ErAs contact to AlN(000-1) by ML-r2SCAN → interface energy 2.10 J/m²
PdSn contact to Si(001), with Au segregation by ML-r2SCAN → interface energy 0.81 J/m²